The numbers that follow are not calculations or measurements: all are machine-learned estimates of what the specified method would give. Some random noise has been added.

In the surrogate r2SCAN description of a single N atom replacing Si at the interface of YPb2 (relaxed from COD 1523371) on Si(111) (remark: an idealized interface), the interfacial dopant segregation energy is about -1.90 eV.
The surrogate r2SCAN+rVV10 number for the work of separation after relaxation of the interface between Pd(111) and delafossite-type PtCoO2(11-20) containing B at 1/4 monolayer coverage (remark: this method has passed no lab check, and failed one on pairs that react) is about 3.0 J/m².
Method: surrogate HSE06; property: complex binding energy (sum of the two neutral formation energies minus that of the neutral pair); structure: a single Se atom replacing O as a nearest neighbour of Ga occupying one Zr site in ZrO2 (P21/c); value: about 2.2 eV.
The segregation energy (energy change on moving the dopant from inside the semiconductor to its most stable interface site) obtained with surrogate r2SCAN for one Sb atom in place of a host Si atom at the interface between ErBi and Si(111) (remark: an idealized interface) is about -1.6 eV.
Applied to the N-on-Si substitution at the interface between Nb (bcc) and SiGe(001) (remark: an idealized interface), surrogate r2SCAN gives the interfacial segregation energy (energy at the preferred interface site, taking the semiconductor interior as zero) as about -2.92 eV.
With the surrogate HSE06 functional, the capture energy (drop in energy on adding one neutral interstitial to the neutral cluster) for an extra Mo atom between lattice sites bound to a vacancy decorated with one Se on adjacent substitutional sites in germanium works out to 2.91 eV.
This section concerns Al3Sc(111) bonded to TaSi2(0001) (C40 structure) with C at an areal density of 2.5 nm^-2 in between (remark: not checked against measurements), whose relaxed separation work in surrogate r2SCAN is 2.8 J/m².
If you need the pair stabilization energy (energy saved by combining two neutral defects into a neutral complex) for SiGe, ordered as zinc blende (the real alloy is random) containing the Mg-on-Si substitution and a single S atom replacing Ge as nearest neighbours, surrogate HSE06 gives about 2.8 eV.
Surrogate HSE06 predicts the neutral-state binding energy for a defect pair in Sc2O3 with Ru occupying one Sc site next to a single Na interstitial to be about 1.4 eV.
Next is Sn(100) deposited over 0.83 ML of Ti on C40-type TaSi2(10-11) (remark: this method has passed no lab check, and failed one on pairs that react), where surrogate r2SCAN+rVV10 puts the interfacial work of separation at 2.3 J/m².
Question: For one P atom in place of a host Y atom and an extra Mo atom between lattice sites on neighbouring sites in Y2O3, what is the neutral-pair binding energy in surrogate HSE06? Answer: about 3.26 eV.
Based on surrogate HSE06, the pair binding strength (energy by which the neutral pair lies below its separate neutral constituents) for a complex of an extra Nb atom between lattice sites and interstitial O at nearest-neighbour separation in CeO2 is estimated at about 2.3 eV.
Estimated relaxed separation work for the CuZn(110)/N-ended TaN(0001) (tungsten carbide structure) interface after the addition of 6.7e14 atoms/cm² of B (remark: not checked against measurements) (surrogate r2SCAN): 0.9 J/m2.
Estimated segregation energy (negative when the best interface site is more stable than a site inside the semiconductor) for Pd on Si(110) with the Pt_i defect at the interface (remark: an idealized interface) (surrogate r2SCAN): -2.68 eV.
When the Mn interstitial held at a vacancy decorated with three In on adjacent substitutional sites in Si (Fd-3m) is treated with surrogate HSE06, the capture energy (drop in energy on adding one neutral interstitial to the neutral cluster) is 1.83 eV.
The surrogate r2SCAN+rVV10 functional places the work of separation for the Cu(001)/ZrN(001) (rock salt structure) boundary decorated with 1/4 ML of S (remark: this method has passed no lab check, and failed one on pairs that react) at 1.48 J/m².
When Sn(100)/HfO2(001) (baddeleyite structure) with S impurities at 3.8e14 cm⁻² between film and substrate (remark: this method failed a lab check: a work of adhesion's change between two substrates) is treated with surrogate r2SCAN+rVV10, the relaxed film-substrate work of separation is about 1.0 J/m².
